Estimates, from a fitted model

Columns: ML-estimated fundamental band gap [eV]; ML-estimated heat of formation [eV/atom]; ML-estimated thermal conductivity [W/(m K)]
Cs0.97K0.03CeMgSe3 [Cmcm], 2.51 -1.87 0.95
TiCo0.1Ni0.924Sn, 0.44 -0.56 7.0
NaInSe1.52S0.48, 2.64 -0.98 1.15
Si(Sb3O5)4 [I23], 3.51 -1.59 1.34
Cu1.99Ba6Sn5.01S16, 1.70 -1.34 0.69
SrSbNO2, 2.54 -1.69 2.48
RbMg2BCl2O3, 7.23 -2.66 2.66
Ta2In3Se9, 1.04 -0.72 1.32
Pr0.1Nd0.9CoO2.985, 0.98 -2.59 3.68
Ni0.981Fe0.016Co0.0008Mn0.0032S, 0.46 -0.50 11.0
TiCo0.7Ni0.3O3, 2.20 -2.49 3.10
KNd2Ag3Te5, 1.22 -1.02 0.61
Zn0.74Mg0.26Al2O4 [Fd-3m], 6.54 -3.14 8.8
K3Tm2Cu4Br13, 3.24 -1.53 0.408
Zn0.52Mn0.48GeN2, 2.65 -0.40 13.2
CsAsP2S6, 2.79 -0.58 0.96